ML estimates

Task: estimate the ML-r²SCAN+rVV10 with HSE06 band edges result for the fluorite-type PbF2 (110)/Ni (001) interface.
Answer: electron barrier 2.39 eV